Values estimated by a neural network for known or invented materials (not calculations).

Calculations on the point defect S_B in InAg2BS4 in I-4, #82 with ML-hybrid DFT (HSE06) (remark: further charges may be stable) yield a (0/+) donor level above the valence band of 0.50 eV.
Calculations on the point defect Se_Sb in half-Heusler NiYSb with ML-hybrid DFT (HSE06) (remark: further charges may be stable) yield a (0/+) donor level above the valence band of 0.37 eV.
Calculations on the point defect O_F in TiRbCsF6 in P312, #149 with ML-hybrid DFT (HSE06) (remark: further charges may be stable) yield a (0/+) donor level above the valence band of 2.12 eV.
Calculations on the point defect Li_i in TeSe2 in R-3m, #166 with ML-hybrid DFT (HSE06) (remark: further charges may be stable) yield a (0/+) donor level above the valence band of 0.39 eV.
With ML-DD-RSH-CAM, we obtain for interstitial H in ZnWN2 in P63/mmc (remark: further charges may be stable) a (0/+) donor level above the valence band of 0.94 eV.
Calculations on the point defect Te_Sb in Ca2Sb2O7 in Imma, #74 with ML-hybrid DFT (HSE06) (remark: further charges may be stable) yield a (0/+) donor level above the valence band of 3.20 eV.
With ML-r2SCAN with HSE06 band edges, we obtain for the point defect Ta_Li in TaLiO3 in R-3c, #167 (remark: further charges may be stable) a (0/+) donor level above the valence band of 4.49 eV.
Calculations on the point defect Se_P in ZnP2 in P21/c, #14 with ML-hybrid DFT (HSE06) (remark: further charges may be stable) yield a (0/+) donor level above the valence band of 0.71 eV.
Calculations on the point defect Cl_O in ULi4O5 in I4/m, #87 with ML-r2SCAN with HSE06 band edges (remark: further charges may be stable) yield a (0/+) donor level above the valence band of 2.57 eV.
Calculations on the point defect Si_Al in AlIn3N4 in Cm, #8 with ML-r2SCAN with HSE06 band edges (remark: further charges may be stable) yield a (0/+) donor level above the valence band of 1.39 eV.
With ML-r2SCAN with HSE06 band edges, we obtain for the point defect Se_Si in olivine-type Mg2SiSe4 (remark: further charges may be stable) a (0/+) donor level above the valence band of 0.74 eV.
Calculations on O vacancy in Li4B4WO10 in P-1 with ML-hybrid DFT (HSE06) (remark: further charges may be stable) yield a (0/+) donor level above the valence band of 1.45 eV.